Calculated results with some random noise added

approximate HSE06 gives a complex of Sc on the Hf sublattice and Y occupying one Zr site at nearest-neighbour separation in Hf0.5Zr0.5O2 in hafnia's polar orthorhombic form, with Hf and Zr in alternate (001) planes a reaction energy gain for Sc_Hf(-1) + Y_Zr(-1) → Sc_Hf–Y_Zr(-2) of -0.05 eV.

approximate HSE06 gives a vacancy of O next to a vacancy of Ti in tetragonal SrTiO3 (I4/mcm) (remark: sensitive to the host's soft mode; the perfect host can distort, which the reference lacks; the host may rearrange around v_O–v_Ti(0); the host may rearrange around v_Ti(0); v_Ti can rearrange into a lower defect) a binding energy (positive if they attract) (between neutral defects) of 5.2 eV.

approximate HSE06 predicts that a complex of phosphorus in place of one carbon atom and a nitrogen atom at an interstitial site in 4H-SiC has a ε(+2/0) − E_V of 1.02 eV.

approximate HSE06 predicts that the Si_Hf-O_i pair in baddeleyite-type HfO2 (remark: some electrons of Si_Hf–O_i(-4) may be the host's own; Si_Hf–O_i(-4) may not be converged) has a transition level below conduction band (-2/-4) of 0.83 eV.

approximate HSE06 gives mobile interstitial Ag in the +1 charge state in rhombohedral YOF a hopping barrier for long-range diffusion (in all three dimensions) of 2.74 eV.

approximate HSE06 predicts that Ge on Al's site next to Hf on Al's site in alpha-Al2O3 (R-3c) has a 0/-1 transition level relative to the CBM (downward) of 0.73 eV.

approximate HSE06 gives Ca on Ga's site next to interstitial Ga in wurtzite GaN a E_B (neutral) of 3.98 eV.

approximate HSE06 predicts that a Se_As substitution next to a missing arsenic atom in ZB GaAs (remark: the host may rearrange around Se_As–v_As(0); Se_As–v_As can rearrange into a lower defect) has an energy of the +2/0 transition above the valence band top of 0.65 eV.

approximate HSE06 gives magnesium at an aluminum site beside substitutional magnesium on the aluminum sublattice in wurtzite AlN (P63mc) a 0/-1 thermodynamic level below the CBM of 5.05 eV.

approximate HSE06 gives a vacancy on the silicon site beside a tin atom occupying a germanium site in zinc-blende SiGe (an ordered alloy) (remark: Sn_Ge(0) can rearrange into a lower defect) a binding energy (positive if they attract) (Fermi level at mid-gap) of 0.57 eV.

approximate HSE06 predicts that the O interstitial [0] in BN (zinc-blende) has an energy barrier for diffusion (excluding formation) (in all three dimensions) of 2.66 eV.

approximate HSE06 gives the Ga-on-Zr substitution immediately neighbouring the Mg_Zr substitutional defect in monoclinic ZrO2 a fixed-charge binding energy for Ga_Zr(-1) + Mg_Zr(-2) → Ga_Zr–Mg_Zr(-3) of 0.13 eV.

approximate HSE06 gives the 1NN complex of Sn occupying one Ga site with Ge at a site normally held by Ga in monoclinic Ga2O3 an association energy for Ge_Ga(+1) + Sn_Ga(+1) → Ge_Ga–Sn_Ga(+2) of -0.62 eV.

approximate HSE06 gives a vacancy on the C site beside substitutional Al on the C sublattice in diamond a pair binding energy at total charge -2 of 6.15 eV.

approximate HSE06 predicts that W on In's site next to a vacancy of In in InGaZnO4 (P2/m) (an ordered alloy) has a transition level above valence band (+1/0) of 0.48 eV.

approximate HSE06 predicts that a nearest-neighbor pair of an extra, interstitial F atom and B in place of one Si atom in diamond cubic Si (Fd-3m) has a charge-neutral pair binding energy of 1.8 eV.

approximate HSE06 gives Zr interstitial in charge state +2 in bixbyite Sc2O3 a migration energy (in all three dimensions) of 2.61 eV.

approximate r2SCAN predicts that Mg migration by the vacancy mechanism in NiSi (Pnma) (orthorhombic, on Ni's site, paired with a vacancy of Ni) (remark: 2 of the search's elastic bands or relaxations gave no result, which could hide a lower path) has a diffusion barrier (along [0 1 0]) of 2.53 eV.

approximate HSE06 gives a S vacancy beside O replacing a S atom in molybdenite (MoS2) (P63/mmc) a E(0/-1) − E_VBM of 0.39 eV.

approximate r2SCAN gives interstitial N carrying total charge 0 in zinc-blende InP (unpaired electrons: 1) (remark: In r2SCAN, at the highest saddle, a mostly filled level lies 0.20 eV above the host's conduction edge, so with that method's gap the defect may not hold this charge there) a migration barrier (in all three dimensions) of 1.53 eV.

approximate HSE06 predicts that a single Ge atom replacing Y and the O_i defect on neighbouring sites in cubic Y2O3 has a position of the +2/+1 level above the VBM of 0.76 eV.

approximate r2SCAN predicts that the -1 state of As on interstitial sites in CaF2 (Fm-3m) (fluorite-type) has a migration barrier (within the (1 1 1) plane) of 0.51 eV.

approximate HSE06 gives S on O's site next to Si on Zn's site in wurtzite ZnO a binding energy (positive if they attract) (Fermi level at mid-gap) of -0.77 eV.

approximate HSE06 gives the Zr-on-La substitution as a nearest neighbour of a single Hf atom replacing La in hexagonal La2O3 a (+2/0) level measured from the valence band maximum of 4.68 eV.

approximate HSE06 predicts that N on O's site next to interstitial H in hafnon, HfSiO4 (remark: N_O–H_i(+6) may not be converged; the host may rearrange around N_O–H_i(+6); N_O(+5) may not be converged; the host may rearrange around N_O(+5)) has an association energy for N_O(+5) + H_i(+1) → N_O–H_i(+6) of -1.01 eV.

approximate HSE06 gives nitrogen replacing an oxygen atom next to substitutional sodium on the copper sublattice in Cu2O (Pn-3m) a binding energy (positive if they attract) (N_O(0) + Na_Cu(0) → N_O–Na_Cu(0)) of -0.21 eV.

approximate r2SCAN gives Be_i with charge +2 in GaSb (F-43m) (zinc-blende) (remark: r2SCAN's barrier changed by +0.40 eV from the smaller supercell to the larger, so it may not be converged in the cell's size) an activation energy for migration (in all three dimensions) of 0.76 eV.

approximate HSE06 predicts that F on O moving with a neighbouring V_O with charge +1 in BeO (wurtzite) (remark: At the highest saddle the closed shell isn't the lowest electronic state) has a kinetic barrier to long-range diffusion (within the (0 0 1) plane) of 4.27 eV.

approximate r2SCAN predicts that interstitial H atoms in rock-salt TaC has a migration barrier (in all three dimensions) of 0.34 eV.

approximate HSE06 predicts that the Al_Si-F_O complex in ZrSiO4 (I41/amd) has a pair binding energy at total charge -1 of 0.52 eV.